The palladium–vanadium anti-site defect pair in V12PdSn3 intermetallic (space group Pmmm) (charge: 0) was studied in ML-DFT-r2SCAN, where its E_f (close antisite pair) equals 0.1 eV.
Sn and Li on each other's sites in LiLuSn (space group F-43m) (charge: 0) was studied in ML-r2SCAN+rVV10, where its E_f (close antisite pair) equals 3.3 eV.
Within ML-DFT-r2SCAN, the aluminum–tungsten anti-site defect pair in W3Al2C (tungsten aluminum carbide) (space group P4_132) (charge: 0) is found to have an E_f (close antisite pair) of 1.0 eV.
The indium–magnesium anti-site defect pair in MgAg2In3 intermetallic (space group P-4m2) (charge: 0) was studied in ML-DFT-r2SCAN, where its E_f (close antisite pair) equals 0.1 eV.
Within ML-DFT-r2SCAN, the fluorine–cesium anti-site defect pair in CsBeF6 (cesium beryllium fluoride) (space group Ima2) (charge: 0) is found to have an E_f (close antisite pair) of 2.8 eV.
The mercury–indium anti-site defect pair in HgIn4As4Se (space group R3m) (charge: 0) was studied in ML-r2SCAN+rVV10, where its E_f (close antisite pair) equals 0.3 eV.
Within ML-DFT-r2SCAN, the tin–manganese anti-site defect pair in SnMn2S6 (tin manganese sulfide) (space group C2/c) (charge: 0) is found to have an E_f (close antisite pair) of 1.2 eV.
The manganese–vanadium anti-site defect pair in SrLaMn3VC5 (space group P4/mmm) (charge: 0) was studied in ML-DFT-r2SCAN, where its E_f (close antisite pair) equals 1.0 eV.
Within ML-DFT-r2SCAN, the silicon–rhodium anti-site defect pair in Rh2Si2O7 (space group C2/m) (charge: 0) is found to have an E_f (close antisite pair) of 3.8 eV.
Within ML-DFT-r2SCAN, the yttrium–gold anti-site defect pair in YAu intermetallic (space group P6/mmm) (charge: 0) is found to have an E_f (close antisite pair) of 2.7 eV.
Within ML-DFT-r2SCAN, the gallium–thallium anti-site defect pair in Tl2Ga4O9 (thallium gallium oxide) (space group Pbam) (charge: 0) is found to have an E_f (close antisite pair) of 0.8 eV.
The sulfur–niobium anti-site defect pair in Nb5S4 (niobium sulfide) (space group I4/m) (charge: 0) was studied in ML-DFT-r2SCAN, where its E_f (close antisite pair) equals 4.4 eV.
Pd and Ni on each other's sites in CrNi2Pd (space group P4/mmm) (charge: 0) was studied in ML-DFT-r2SCAN, where its E_f (close antisite pair) equals 0.0 eV.
The gold–yttrium anti-site defect pair in Y3AuGe3 (yttrium gold germanide) (space group P4/mbm) (charge: 0) was studied in ML-DFT-r2SCAN, where its E_f (close antisite pair) equals 2.8 eV.
Within ML-DFT-r2SCAN, the aluminum–palladium anti-site defect pair in Ca3Al7VPd intermetallic (space group P-6m2) (charge: 0) is found to have an E_f (close antisite pair) of 0.5 eV.
Within ML-DFT-r2SCAN, In and Ni on each other's sites in In4NiSi2S7 (space group P1) (charge: 0) is found to have an E_f (close antisite pair) of 1.2 eV.